monoclinic Ca₂HfGe₃ in #8
functional: ML-r²SCAN
stiffness coefficient c12: 40 GPa

orthorhombic La₄CoSi₅C in #63
functional: ML-r²SCAN
stiffness coefficient c12: 51 GPa

monoclinic Au₄O₅S in #8
functional: ML-r²SCAN+rVV10 and r²SCAN
stiffness coefficient c12: 49 GPa

tetragonal TaPd₂Pt₅ in #139
functional: ML-r²SCAN
stiffness coefficient c12: 210 GPa

ScTiCu4GaAl in Amm2
functional: ML-r²SCAN
stiffness coefficient c12: 85 GPa

Ge4H12F2Ga2N2O8Cs2 in P-1
functional: ML-r²SCAN+rVV10
stiffness coefficient c12: 17 GPa

tetragonal YScSn₃P₂RuAu in #119
functional: ML-r²SCAN
stiffness coefficient c12: 76 GPa

monoclinic Cd₂Ti₃S₈ in #12
functional: ML-r²SCAN
stiffness coefficient c12: 30 GPa